ML-r2SCAN+rVV10 gives Ac1 Br3 [P6₃/m] an electron effective mass of 0.71 electron masses.
ML-r2SCAN+rVV10 predicts that Br2 Cl4 Rb2 Zr1 [C2/m] has an electron effective mass of 2.46 electron masses.
ML-r²SCAN predicts that Ba3 Ga3 O14 Si2 V1 [P1̄] has an electron effective mass of 17.4 electron masses.
ML-r2SCAN+U gives Ca1 Dy2 Mn3 Ni6 O13 [P6₃mc] an electron effective mass of 1.46 electron masses.